| compound | theory | ρ [g/cc] |
|---|---|---|
| glassy Ga8Ge17Sb10Se65 (at.%) | an ML model of a learned potential | 4.44 |
| glassy Si5Sb36Se59 (at.%) | an ML model of a learned potential | 4.89 |
| glassy Sc0.45Si0.27Al0.25Ta0.03O1.15N0.343 | an ML model of a learned potential | 3.51 |
| glassy (SiO2)0.52(MgO)0.294(Y2O3)0.13(TiO2)0.056 | an ML model of a learned potential | 3.28 |
| glassy Al0.81La0.19O0.93N0.38 | an ML model of a learned potential | 3.89 |
| glassy As25Se30S45 (at.%) | an ML model of a learned potential | 3.26 |
| amorphous Si60Sr34Ti6 oxide | an ML model of a learned potential | 3.16 |
| glassy Si0.71Al0.29O1.515N0.226 | an ML model of a learned potential | 2.47 |
| glassy (SiO2)0.54(MgO)0.46 | an ML model of a learned potential | 2.56 |
| glassy (Al2O3)0.664(MgO)0.276(Sc2O3)0.06 | an ML model of a learned potential | 2.97 |
| amorphous Al57Si43 oxide | an ML model of a learned potential | 2.55 |
| glassy Ga6Ge27Si15Te25S27 (at.%) | an ML model of a learned potential | 3.82 |
| amorphous Si66Sc34 oxynitride with 30% N | an ML model of a learned potential | 2.97 |
| amorphous Mg43Ti41As16 oxide | an ML model of a learned potential | 3.88 |
| amorphous As84Al16 oxynitride with 30% N | an ML model of a learned potential | 3.90 |
| amorphous Si41Sc32Ta27 oxide | an ML model of a learned potential | 4.23 |
| glassy Si0.4Sc0.31Al0.29O1.054N0.431 | an ML model of a learned potential | 3.09 |
| amorphous Si94Ti6 oxynitride with 5% N | an ML model of a learned potential | 2.25 |
| glassy Ga13Mg10Te27Se50 (at.%) | an ML model of a learned potential | 4.74 |
| glassy (Al2O3)0.3(SiO2)0.571(Ta2O5)0.129 | an ML model of a learned potential | 3.43 |
| glassy Si0.81Sc0.19O1.582N0.216 | an ML model of a learned potential | 2.54 |
| amorphous Y64Si23Al9Ti4 oxide | an ML model of a learned potential | 4.37 |
| glassy Al0.53Si0.38Sr0.09O1.217N0.285 | an ML model of a learned potential | 2.94 |
| glassy Si0.67Mg0.33O1.215N0.304 | an ML model of a learned potential | 2.63 |
| glassy (MgO)0.734(Al2O3)0.266 | an ML model of a learned potential | 2.90 |
| glassy Al0.54Si0.46O0.883N0.565 | an ML model of a learned potential | 2.84 |
| amorphous Y51As25Ta24 oxynitride with 23% N | an ML model of a learned potential | 5.77 |
| glassy Si0.47La0.43Al0.1O1.24N0.33 | an ML model of a learned potential | 4.54 |
| glassy Ge14As20Sb29S37 (at.%) | an ML model of a learned potential | 4.32 |
| glassy Ge29As14S57 (at.%) | an ML model of a learned potential | 3.01 |
| amorphous Al44As29Sc27 oxide | an ML model of a learned potential | 3.48 |
| glassy (Al2O3)0.466(Y2O3)0.259(GeO2)0.138(TiO2)0.138 | an ML model of a learned potential | 3.86 |